ML-r2SCAN+rVV10 predicts that Pb3MgS4 [P-1] has a mean κ$_{lat}$ at 300 K with no phonon–isotope scattering (r2SCAN phonon BTE) of 1.09 W/m-K.
ML-r2SCAN+rVV10 predicts that YN (100) (Fm-3m) on RbSmS$_{2}$ (10-11) (R-3m) (remark: this method failed a lab check) has an interfacial work of separation of 0.36 J m-2.
ML-r2SCAN+rVV10 predicts that I-42d MgGeP2(110) on Ia-3 Ho2O3(100) (remark: this method failed a lab check) has an interfacial work of separation of 1.52 J m-2.
ML-r2SCAN+rVV10 with HSE06 band edges predicts that an Au (100) (Fm-3m) contact on YInO$_{3}$ (10-10) (P6$_{3}$cm) (remark: this method failed a lab check) has an n-type barrier height of 1.26 eV.
ML-r2SCAN+rVV10 predicts that YPtSb (110) (F-43m) on NiMnSb (100) (F-43m) (remark: this method failed a lab check) has an interfacial work of separation of 2.54 J m-2.
ML-r2SCAN+rVV10 predicts that As$_{13}$Ga$_{36}$P$_{46}$S$_{5}$ glass (remark: a learned potential made the glass) has a Young's modulus of 70 GPa.
ML-r2SCAN+U predicts that Zn2Ti3O8 [P4332] has a shear modulus of 56 GPa.
ML-r2SCAN+rVV10 gives ML HfS$_{2}$ on a CoSi$_{2}$ (111) electrode an unrelaxed interfacial cleavage energy of 0.40 J m-2.